# Output of a DFT surrogate for real and hypothetical materials

formula, symmetry, functional, bulk modulus [GPa]
SrY3In2, C2/m, ML-DFT-r2SCAN, 42
B7AsO12, No. 2, ML-DFT-r2SCAN, 20
BaFeTeO6, No. 1, ML-r2SCAN+U+rVV10, 90
Ba3WO6, P21/c, ML-r2SCAN+U, 102
Cu3NiMnGaMo2O8, No. 21, ML-r2SCAN+U, 161
ScNiGa, C2/m, ML-DFT-r2SCAN, 113
SrMg16Al12, No. 217, ML-DFT-r2SCAN, 52
PdPt2, Fddd, ML-r2SCAN+rVV10, 252
Be4P2Se, P42/nmc, ML-r2SCAN+rVV10, 91
BaCu2Al5, Immm, ML-DFT-r2SCAN, 75
Nb3V3Pt2, No. 155, ML-DFT-r2SCAN, 210
Ni3Cu7, Im-3m, ML-DFT-r2SCAN, 179